| Crystal | Symmetry | Functional | Result |
|---|---|---|---|
| Ti3TaCo12 | P4/mmm | ML-r²SCAN | figure of merit ρ_0λ 13.0 ×10⁻¹⁶ Ω m² |
| FePt2Sb | Pm-3m | ML-r²SCAN | negative of the ratio of the real to the imaginary part of the permittivity at 633 nm 0.06 |
| Cd2SeBr2 | R-3m | ML-r2SCAN+rVV10 shifted to the HSE06 gap | 589 nm absorption coefficient due to k-conserving transitions 0.0 per μm |
| KBaReV2O7 | P21/c | ML-r²SCAN | universal anisotropy index A^U 0.37 |